# Properties predicted by machine learning for possibly hypothetical materials

PbHfO3/KNbO3 on LaInO3(001) | an ML model of a dielectric-dependent hybrid + spin-orbit coupling (remark: this method failed a lab check) | conduction band offset ΔE_c (positive if lower in PbHfO3): -1.3 eV
AgNb0.5Ta0.5O3–KNb0.25Ta0.75O3 heterointerface, strained to BaZr0.75Sn0.25O3 (001) | an ML model of a dielectric-dependent hybrid + spin-orbit coupling (remark: this method failed a lab check) | conduction band offset ΔE_c (positive if lower in AgTa0.5Nb0.5O3): 0.1 eV